## KAl [I41/acd], at 300 K
ML-r²SCAN results
constant-volume heat capacity: 1.05 MJ/(m³ K)

## Ti8Si3P2N3 [I4/mmm, tetragonal]
ML-r²SCAN results
smallest principal value of unscreened ħω_p: 1.98 eV

## P63/mmc Re(0001) on Fd-3m Si(100), fit 3
ML-r²SCAN+rVV10 results
shortest distance across the interface: 2.41 angstrom

## MnScAlS4 [Imma, orthorhombic], 300 K
ML-r²SCAN results
c-axis lattice thermal conductivity: 6.0 W/m-K

## Er2(CO3)3 [I2_13, cubic]
ML-r²SCAN results
highest transverse thin-film piezoelectric coefficient e31,f: 0.189 C m⁻²

## Y3InMn [Fmmm, orthorhombic]
ML-r²SCAN results
degree of transport spin polarisation: 20 %

## Li3Mn3O8 [C2/c, monoclinic]
ML-r²SCAN results
shear-wave speed cs: 3.94 km/s

## Ir17O32 [P3m1]
ML-r²SCAN results
abs(P(EF)): 12.6 %